compound & symmetry & case & functional & remark & result \\
\hline
film of BaGe on SiGe (100) & - & - & ML-r²SCAN with HSE06 band edges & this method failed a lab check & n-type SBH 0.59 eV \\
Ag (001) in contact with Zr-ended CaZrO$_{3}$ (010) (orthorhombic perovskite structure) & - & - & ML-r²SCAN+rVV10 with HSE06 band edges & - & n-type SBH 2.21 eV \\
LaNiVO5 & C2/c & - & ML-r²SCAN+U & without LO-TO splitting & highest optical phonon frequency at Γ 870 cm^-1 \\
DyOF & R-3m & - & ML-r2SCAN & - & formation energy -3.92 eV/atom \\
CeRb$_{2}$Cl$_{6}$ & P-3m1 & calculated at 300 K & ML-r²SCAN+rVV10 & - & monoisotopic lattice thermal conductivity 0.48 W/m-K \\
Fe$_{3}$V$_{4}$Rb$_{6}$Se$_{13}$ & P-4 & - & ML-r2SCAN & without LO-TO splitting & highest optical phonon frequency at Γ 365 cm^-1 \\
SnP3 on AlAs(001) & - & - & ML-r2SCAN & - & specific interfacial energy 0.67 J/m² \\
hexagonal La (0001)/Ba$_{2}$SnO$_{4}$ (001) & - & - & ML-r²SCAN+rVV10 & this method failed a lab check & W$_{sep}$ 0.99 J/m² \\
NaTaO$_{5}$C & P-1 & - & ML-r²SCAN and HSE06 & - & static relative permittivity 15.5 \\
Si with an a-La$_{0.9}$Tm$_{0.1}$O$_{1.5}$ overlayer & - & - & ML-r²SCAN with hybrid band edges & a learned potential made the glass; this method failed a lab check; 4f levels left out & ΔE$_{c}$ (insulator relative to the semiconductor) 1.77 eV \\
amorphous V$_{27}$Ga$_{24}$Te$_{7}$Se$_{42}$ (at.%) & - & - & ML-r²SCAN+D3 & a learned potential made the glass & estimated E$_{g}$ excluding tail states 1.68 eV \\
film of YAg on InP (100) & - & - & ML-r²SCAN with HSE06 band edges & this method failed a lab check & n-type SBH 0.01 eV \\
Au & P6$_{3}$/mmc & Zr in dilute solid solution & ML-r2SCAN & - & heat of solution with respect to the pure elemental solute -1.67 eV \\
(011)-oriented GaTi$_{2}$Th$_{4}$N$_{3}$ surface & P2$_{1}$/m & - & ML-r2SCAN & - & work function 3.04 eV \\
amorphous Si$_{0.74}$Ca$_{0.26}$O$_{1.38}$N$_{0.24}$ & - & - & ML-r²SCAN with HSE06's shift & a learned potential made the glass; this method failed a lab check & estimated optical band gap E$_{g}$ from the Tauc plot 5.88 eV \\
SiV$_{4}$O$_{12}$ & C2 & - & ML-r2SCAN & - & ion-clamped dielectric constant 3.88 \\